Estimates from a network trained on simulations for known or invented materials (not calculations):

InGaWO₆ (P3̄1c), Vac_O, at the chemical potential limit most favorable to the defect
functional: ML-r²SCAN with HSE06 band edges
remark: further charges may be stable
formation energy with Fermi level at valence band top (charge +2): -4.47 eV

Mg₂Pd₆B (Fm3̄m)
functional: ML-r2SCAN
interband ε2 (3 eV): 9.3

RbCdPO₄ (C2/c)
functional: ML-r2SCAN
vibrational free energy (100 K): 69.5 meV/atom

Ca₂RuPtN (P4/mmm)
functional: ML-r2SCAN
Poisson ratio: 0.299

Ru₈NiZn₂ (C2/m)
functional: ML-r2SCAN
resistivity times mean free path: 12.9 ×10⁻¹⁶ Ω m²

In₈Se₇S₅ (Imm2)
functional: ML-r²SCAN+rVV10 shifted to the HSE06 gap
efficiency of an ideal solar cell 0.5 μm thick by direct absorption: 19.9 %

TeCr₂O₆ (C2/m)
functional: ML-r²SCAN+rVV10 shifted to the HSE06 gap
birefringence at long wavelengths: 0.28

MgHgNi₂S₄ (I4̄2m), Hg_Ni, at the chemical potential limit most favorable to the defect
functional: ML-r²SCAN+rVV10 with HSE06 band edges
remark: further charges may be stable
formation energy with Fermi level at valence band top (charge +1): 0.04 eV

Tl₄La₃YS₈ (R3̄m)
functional: ML-r²SCAN+rVV10
electron mass (in the ab plane): 1.05 m_e

Ce₂MnAlZn₂Cu₂Ag (R3)
functional: ML-r2SCAN
lowest plasma frequency: 1.81 eV

CoP₃O₈ (R3̄m)
functional: ML-HSE06
birefringence: 0.039

Zn₁₄GaIr (P4/mmm)
functional: ML-r2SCAN
rms Fermi velocity: 10.4 ×10⁵ m/s

CuZn₃BiS₅ (C2)
functional: ML-HSE06
estimated band gap with spin-orbit coupling: 1.38 eV

Sc₂Pd₉Zn (P4/mmm)
functional: ML-r2SCAN
states at Fermi level with spin-orbit coupling: 0.78 per eV per atom

C₂₈H₂₄N₂O₄S₂ (P1̄)
functional: ML-r²SCAN+rVV10
electron density of states mass: 6.0 m_e

C₈H₂₆I₆O₄S₄Te (P1̄)
functional: ML-r²SCAN+rVV10
estimated least direct gap with spin-orbit coupling: 1.91 eV

TlNiTa₂O₈ (P2/c)
functional: ML-r²SCAN shifted to the HSE06 gap
refractive index at long wavelengths: 2.58

TmZr4Ga9Rh2 (P-1)
functional: ML-r2SCAN
interband ε2 (1 eV): 32.3

C6H4PbN6O4 (C2/m)
functional: ML-r²SCAN+rVV10
estimated least direct gap: 2.96 eV

LaN₅O₁₂ (R3̄m)
functional: ML-r²SCAN shifted to the HSE06 gap
birefringence at long wavelengths: 0.129

Pt (111) coating on Zr-ended Zr₂SnC (0001) (211 MAX structure)
functional: ML-r²SCAN+rVV10
spacing: 2.28 Å

SmY₃O₆ (Ia3̄), calculated at 300 K
functional: ML-r2SCAN
frequency below which heat is carried (90%): 135 cm-1

AuSc₂AsSe₂ (I4̄m2)
functional: ML-r2SCAN
longitudinal sound speed: 4.18 km/s

GdVO₄ (100) (I4₁/amd)/BaSrTi₂O₆ (110) (I4mm) [perovskite (100)]
functional: ML-r²SCAN+rVV10
interface dipole: 0.29 eV

Ru₅B₂ (Cm)
functional: ML-r2SCAN
interband ε2 (0.5 eV): 145

Hf₂IrNi (Pmn2₁)
functional: ML-r2SCAN
reflectance (550 nm): 51.8 %

C₁₂H₁₂Br₂MgN₂O₂ (P1̄)
functional: ML-r²SCAN+rVV10 and r²SCAN
electron polaron mass: 6.7 m_e

BaSrCaSi₆Ge₃ (P2/m)
functional: ML-r2SCAN
highest phonon frequency: 440 cm-1

Cd₂(S₂O₅)(SO₃) (P1̄)
functional: ML-r2SCAN
r2SCAN gap without the coupling: 3.79 eV

La2Pd3Pt5 (Ibam), (010) surface
functional: ML-r2SCAN
tensile surface stress averaged over directions: 1.63 N/m

MgZnSn₄ (Cmcm)
functional: ML-r2SCAN
reflectance (650 nm): 79.5 %

Y₃AgRh₂Zn₂In (Amm2)
functional: ML-r2SCAN
reflectance (450 nm): 53.5 %